A fitted model's guesses for materials that may not exist (not simulated directly):

crystal, method, remark, formation energy [eV/atom]
a-Sr18.9Hf14.9La4.8Nb1.6O59.8, ML-r²SCAN+rVV10, a learned potential made the glass, -3.48
amorphous Fe65B12Sb14Ti9, ML-DFT-r2SCAN, a learned potential made the glass, 0.05
a-Ga24.9Ta8.6Ti2.5O64, ML-r²SCAN+rVV10, a learned potential made the glass, -2.40
amorphous Hf52Si24Ca24 oxynitride with 24% N, ML-r²SCAN+rVV10, a learned potential made the glass, -2.97
"amorphous tin-tellurium-sulfur (11 at.% Sn, 58 at.% Te and 31 at.% S)", ML-r²SCAN+rVV10, a learned potential made the glass, 0.00
a-Hf20.8Y20.8O29.2N29.2, ML-r²SCAN+rVV10, a learned potential made the glass, -2.73
"amorphous niobium-tellurium-sulfur (13 at.% Nb, 49 at.% Te and 38 at.% S)", ML-r²SCAN+rVV10, a learned potential made the glass, -0.14
"iron-hafnium-boron amorphous alloy (68 at.% Fe, 9 at.% Hf and 23 at.% B)", ML-DFT-r2SCAN, a learned potential made the glass, -0.03